| Formula | Theory | Remark | Formation energy [eV/atom] |
|---|---|---|---|
| amorphous Ti44Ta35B21 oxide | ML-r2SCAN+rVV10 | a learned potential made the glass | -3.0 |
| a-Ga–In–Si–Ti–O (27.4 at.% Ga, 3.9 at.% In, 3.9 at.% Si, 3.5 at.% Ti and 61.5 at.% O) | ML-r2SCAN+rVV10 | a learned potential made the glass | -2.2 |
| amorphous Si74B15Ti11 oxide | ML-r2SCAN+rVV10 | a learned potential made the glass | -2.9 |
| a-Zn–In–W–Ga–O (17.8 at.% Zn, 15.4 at.% In, 5.3 at.% W, 2 at.% Ga and 59.6 at.% O) | ML-r2SCAN+rVV10 | a learned potential made the glass | -1.8 |
| a-Zr–Ta–Ti–O (24 at.% Zr, 5.2 at.% Ta, 3.2 at.% Ti and 67.5 at.% O) | ML-r2SCAN+rVV10 | a learned potential made the glass | -3.5 |
| amorphous Fe58Al25Si17 | ML-r2SCAN meta-GGA | a learned potential made the glass | -0.1 |
| a-Nb–Zr–O (21.2 at.% Nb, 8.6 at.% Zr and 70.2 at.% O) | ML-r2SCAN+rVV10 | a learned potential made the glass | -3.1 |
| a-B–Hf–O (22.2 at.% B, 14.8 at.% Hf and 63 at.% O) | ML-r2SCAN+rVV10 | a learned potential made the glass | -3.1 |
| amorphous Ti38Zr28Ni34 | ML-r2SCAN meta-GGA | a learned potential made the glass | -0.2 |
| GaBa metallic glass (atomic ratio Ga:Ba = 54:46) | ML-r2SCAN+rVV10 | a learned potential made the glass | -0.4 |
| NiCoTaP metallic glass (atomic ratio Ni:Co:Ta:P = 53:24:4:19) | ML-r2SCAN meta-GGA | a learned potential made the glass | -0.2 |
| a-Ti–Nb–O (19.4 at.% Ti, 11.9 at.% Nb and 68.7 at.% O) | ML-r2SCAN+rVV10 | a learned potential made the glass | -3.1 |
| a-TiHfSeS (atomic ratio Ti:Hf:Se:S = 25:14:47:14) | ML-r2SCAN+rVV10 | a learned potential made the glass | -1.3 |
| amorphous Zn83In13Fe4 oxide | ML-r2SCAN+rVV10 | a learned potential made the glass | -1.6 |
| a-Si–B–O–N (32.2 at.% Si, 6.1 at.% B, 37.6 at.% O and 24 at.% N) | ML-r2SCAN+rVV10 | a learned potential made the glass | -2.1 |
| a-AsTeSe (atomic ratio As:Te:Se = 58:20:22) | ML-r2SCAN+rVV10 | a learned potential made the glass | 0.1 |
| a-Zn–Ga–Sn–O (24.6 at.% Zn, 9.5 at.% Ga, 9.1 at.% Sn and 56.9 at.% O) | ML-r2SCAN+rVV10 | a learned potential made the glass | -1.7 |
| a-Al–Hf–Zr–O (26.4 at.% Al, 7.2 at.% Hf, 4.2 at.% Zr and 62.3 at.% O) | ML-r2SCAN+rVV10 | a learned potential made the glass | -3.4 |
| a-Hf–La–Sc–O (24.9 at.% Hf, 5.3 at.% La, 4.9 at.% Sc and 65 at.% O) | ML-r2SCAN+rVV10 | a learned potential made the glass | -3.8 |
| a-Al–Hf–Si–O (23.5 at.% Al, 7.8 at.% Hf, 6 at.% Si and 62.8 at.% O) | ML-r2SCAN+rVV10 | a learned potential made the glass | -3.3 |
| a-Al–Zr–Hf–Ta–O (11 at.% Al, 10.3 at.% Zr, 8.2 at.% Hf, 4.8 at.% Ta and 65.6 at.% O) | ML-r2SCAN+rVV10 | a learned potential made the glass | -3.4 |
| a-CoSiN (atomic ratio Co:Si:N = 19:73:8, ρ = 2.664 g/cm³) | ML-r2SCAN+rVV10 | a learned potential made the glass | 0.0 |
| a-Al–Hf–Si–O (17.4 at.% Al, 9.8 at.% Hf, 9.1 at.% Si and 63.8 at.% O) | ML-r2SCAN+rVV10 | a learned potential made the glass | -3.3 |
| a-Zn–Ge–O (24.5 at.% Zn, 17 at.% Ge and 58.5 at.% O) | ML-r2SCAN+rVV10 | a learned potential made the glass | -1.7 |
| a-Hf18Ge7.3Zr4Ti4O66.7 | ML-r2SCAN+rVV10 | a learned potential made the glass | -3.2 |
| a-Al–Ca–Y–O–N (23.9 at.% Al, 14.9 at.% Ca, 6.3 at.% Y, 43.9 at.% O and 11 at.% N) | ML-r2SCAN+rVV10 | a learned potential made the glass | -2.9 |
| a-Ga–Al–Ca–O (19.9 at.% Ga, 14.5 at.% Al, 7 at.% Ca and 58.6 at.% O) | ML-r2SCAN+rVV10 | a learned potential made the glass | -2.6 |
| a-BN:H (47 at.% B, 26 at.% N and 27 at.% H, ρ = 2.744 g/cm³) | ML-r2SCAN+rVV10 | a learned potential made the glass | -0.3 |
| a-GeSbSe (atomic ratio Ge:Sb:Se = 4:39:57) | ML-r2SCAN+rVV10 | a learned potential made the glass | -0.2 |
| a-TeS (atomic ratio Te:S = 91:9) | ML-r2SCAN+rVV10 | a learned potential made the glass | 0.1 |
| a-AlPS (atomic ratio Al:P:S = 13:53:34) | ML-r2SCAN+rVV10 | a learned potential made the glass | -0.4 |
| a-Ti–Ta–Al–O (15.3 at.% Ti, 10.8 at.% Ta, 6.5 at.% Al and 67.4 at.% O) | ML-r2SCAN+rVV10 | a learned potential made the glass | -3.2 |